Predictions of a model fitted to DFT for possibly hypothetical materials (not first-principles results)

Calculations on 1L GeS contacted by As(01-12) with ML-r2SCAN+rVV10 yield a work of adhesion W<sub>adh</sub> for rigid separation of 0.40 J/m². Calculations on Ga<sub>24</sub>Ag<sub>8</sub>Ir<sub>3</sub>Pd<sub>4</sub>Rh (P1, #1) with ML-r2SCAN yield a plasma energy of 3.63 eV. Calculations on Pt at the Ag position (Pt<sub>Ag</sub>) in AgCd<sub>2</sub>InS<sub>4</sub> (I-42m, #121) (growth conditions giving the lowest defect formation energy) with ML-r2SCAN+rVV10 with HSE06 band edges (remark: further charges may be stable) yield a defect formation enthalpy with the Fermi energy at midgap of 1.89 eV. Calculations on LiFePO4 (Pnma) with ML-r2SCAN+U (remark: without LO-TO splitting) yield a maximum zone-center phonon frequency (no LO-TO splitting) of 1113 cm⁻¹. With ML-r2SCAN with HSE06 band edges, we obtain for VPt2 on ZnO(000-1) (remark: this method failed a lab check) a Schottky barrier to the conduction band of 0.25 eV. With ML-r2SCAN+rVV10, we obtain for Na<sub>2</sub>Eu<sub>5</sub>Ag<sub>3</sub>Cl<sub>15</sub> (C2/c, #15) a formation enthalpy of -2.18 eV atom⁻¹. With ML-DD-RSH-CAM, we obtain for a H interstitial defect (H<sub>i</sub>) in AgNb<sub>3</sub>O<sub>8</sub> (Cmcm, #63) (remark: further charges may be stable) an E(1+/0) - E<sub>VBM</sub> of 3.38 eV. With ML-HSE06 with spin–orbit coupling, we obtain for the In<sub>0.0625</sub>Al<sub>0.875</sub>Ga<sub>0.0625</sub>As/ZnTe<sub>0.1875</sub>Se<sub>0.8125</sub> heterojunction, strained to InP (110) (remark: this method failed a lab check) an E<sub>c</sub>(ZnSe<sub>0.8125</sub>Te<sub>0.1875</sub>) - E<sub>c</sub>(In<sub>0.0625</sub>Al<sub>0.875</sub>Ga<sub>0.0625</sub>As) of -0.38 eV.